Please note that all values here are machine-learned estimates of the indicated method's results, not actual calculations or measurements. Some random noise has been added.

The segregation energy obtained with surrogate r2SCAN for C occupying one Ge site at the buried interface of FeGe-covered Ge(001) (remark: an idealized interface) is -1.08 eV.
Based on surrogate r2SCAN, the segregation energy (final minus initial energy as the dopant leaves the semiconductor interior for the best interface site) for the ZrNi2Si2/Si(001) heterointerface hosting C occupying one Si site (remark: an idealized interface) is estimated at -0.34 eV.
Surrogate r2SCAN puts the energy of segregation (dopant at the optimal interface site minus dopant in the semiconductor) for an extra C atom between lattice sites placed at the V5Si3 (relaxed from COD 1539602)-on-SiGe(001) interface (remark: an idealized interface) at -3.03 eV.
The value we adopt for the surrogate r2SCAN dopant segregation energy of W at an interstitial site in the interfacial region of Sc5Si3/SiGe(001) (remark: an idealized interface) is -2.1 eV.
Surrogate r2SCAN bulk-to-interface segregation energy for the PtGe (MnP type)/Si(001) interface with a single Cl interstitial (remark: an idealized interface): -1.53 eV.
Modelling the N interstitial at the plane of contact between VP4 and SiGe(001) (remark: an idealized interface) with surrogate r2SCAN, one finds that the interface segregation energy (referenced to the dopant inside the semiconductor, negative if the best interface site attracts it) is -1.42 eV.
We report the surrogate r2SCAN segregation energy per dopant atom for the B-on-Si substitution located at the Si(110)/Mo boundary (remark: an idealized interface) as -0.64 eV.
We consider the Sb-on-Ge substitution at the buried interface of Zr2Si (relaxed from COD 2310931)-covered Ge(111) (remark: an idealized interface), for which the surrogate r2SCAN segregation energy (best interface site versus semiconductor bulk, negative values favour pile-up) is -1.6 eV.
If surrogate r2SCAN is used for interstitial Ru at the interface between IrSi and Si(110) (remark: an idealized interface), the resulting segregation energy (dopant energy at the best interface site minus that inside the semiconductor) is -2.38 eV.
For one Ti atom in an interstitial position in the interfacial region of Hf4CuSi4/SiGe(110) (remark: an idealized interface), we find the surrogate r2SCAN dopant segregation energy (best interface site relative to the semiconductor interior, negative if the interface is preferred) to be -2.73 eV.
The surrogate r2SCAN data give the best-site segregation energy for the Zn_i defect in the interfacial region of Sc3Si5 (AlB2 type with ordered vacancies)/Si(001) (remark: an idealized interface) as about -2.2 eV.
Next is interstitial C at an interface site in the Sc/Ge(111) stack (remark: an idealized interface), where surrogate r2SCAN puts the minimum segregation energy (interface minus semiconductor interior, at the most favourable site) at about -4.0 eV.
The surrogate r2SCAN number for the dopant segregation energy (positive if the dopant prefers the semiconductor interior to every interface site) of Ru at an interstitial site placed at the LaGa2-on-Ge(001) interface (remark: an idealized interface) is about -2.74 eV.
We consider interstitial B located at the Si(110)/Cu3Se2 boundary (remark: an idealized interface), for which the surrogate r2SCAN segregation energy (final minus initial energy as the dopant leaves the semiconductor interior for the best interface site) is about -2.7 eV.
